# Learned estimates of DFT results for real and hypothetical materials (not calculations)

Calculations on monolayer PtSe2 on Cd(10-10) with ML-r²SCAN+rVV10 yield an unrelaxed work of adhesion of 0.50 J/m2.